TiSe on ZnO(0001) by ML-r2SCAN with HSE06 band edges (remark: this method failed a lab check) => electron Schottky barrier -0.74 eV